{"compound": "Y2MgGa4Te8S2", "space_group": "I-42d", "method": "ML-r2SCAN+rVV10", "hole mass (along c) [m_e]": 2.5}
{"compound": "MnB2Sb2(PO4)6", "space_group": "R-3", "method": "ML-r2SCAN+U", "hole mass (along c) [m_e]": 10}
{"compound": "Ba2YAlO5", "space_group": "P2_1/m", "method": "ML-r2SCAN+rVV10", "hole mass (along c) [m_e]": 4}
{"compound": "Ba2ThF8", "space_group": "I4/mmm", "method": "ML-r2SCAN", "hole mass (along c) [m_e]": 8}
{"compound": "C10H22Cl4N2Ca", "space_group": "P2_1/c", "method": "ML-r2SCAN+rVV10", "hole mass (along c) [m_e]": 6}
{"compound": "Ag3TlF6", "space_group": "R-3c", "method": "ML-r2SCAN", "hole mass (along c) [m_e]": 10}
{"compound": "K2NO3F", "space_group": "P321", "method": "ML-r2SCAN", "hole mass (along c) [m_e]": 13}
{"compound": "AgTl2CuS2", "space_group": "Ibam", "method": "ML-r2SCAN+rVV10", "hole mass (along c) [m_e]": 0.8}
{"compound": "Ag2Cd3P10", "space_group": "R3m", "method": "ML-r2SCAN", "hole mass (along c) [m_e]": 0.6}
{"compound": "TlPdF4", "space_group": "C2/c", "method": "ML-r2SCAN", "hole mass (along c) [m_e]": 1.8}
{"compound": "NH4AcF4", "space_group": "Pnma", "method": "ML-r2SCAN+rVV10", "hole mass (along c) [m_e]": 6}
{"compound": "H14C13SN", "space_group": "P2_1/c", "method": "ML-r2SCAN+rVV10", "hole mass (along c) [m_e]": 4}
{"compound": "TlHg2AlCl4", "space_group": "P1", "method": "ML-r2SCAN+rVV10", "hole mass (along c) [m_e]": 1.0}
{"compound": "YCrSe3", "space_group": "R-3c", "method": "ML-r2SCAN+U", "hole mass (along c) [m_e]": 0.6}
{"compound": "Zr6Sc6Zn6Sn4O35", "space_group": "C2/c", "method": "ML-r2SCAN", "hole mass (along c) [m_e]": 4}
{"compound": "LiCaPuO5", "space_group": "C2/c", "method": "ML-r2SCAN", "hole mass (along c) [m_e]": 1.9}
{"compound": "C2H6ZnO6", "space_group": "Pbca", "method": "ML-r2SCAN+rVV10", "hole mass (along c) [m_e]": 7}
{"compound": "Zn6Mg5O15", "space_group": "R32", "method": "ML-r2SCAN+U", "hole mass (along c) [m_e]": 5}
{"compound": "PbBi2Te4", "space_group": "C2/c", "method": "ML-r2SCAN+rVV10", "hole mass (along c) [m_e]": 0.4}
{"compound": "CsBiMoSe5", "space_group": "P1", "method": "ML-r2SCAN", "hole mass (along c) [m_e]": 2.4}
{"compound": "CuBeP2Se7", "space_group": "P21/c", "method": "ML-r2SCAN+U", "hole mass (along c) [m_e]": 3.0}
{"compound": "Sc3Bi3PbSe5S5", "space_group": "R-3m", "method": "ML-r2SCAN+rVV10", "hole mass (along c) [m_e]": 0.9}
{"compound": "Ba5Al3InTe4S7", "space_group": "C2/c", "method": "ML-r2SCAN+rVV10", "hole mass (along c) [m_e]": 0.9}
{"compound": "CuFeLuO4", "space_group": "Aea2", "method": "ML-r2SCAN+U", "hole mass (along c) [m_e]": 5}